{"formula": "TeLaON glass (27 at.% Te, 11.6 at.% La, 41.8 at.% O and 19.7 at.% N)", "xc": "ML-r2SCAN+rVV10", "remark": "a learned potential made the glass", "Young's modulus E [GPa]": 48.6}